Neural-network predictions for possibly hypothetical materials

ML-DFT-r2SCAN predicts that ordered Y2MnTe0.5S3.5 [C2/m, monoclinic] has an average linear thermal expansion coefficient at 300 K of 12.0 ppm/°C.

ML-DFT-PBEsol gives Fe3Ir2Rh9Yb [P4/mmm, tetragonal] a bulk modulus B of 241 GPa.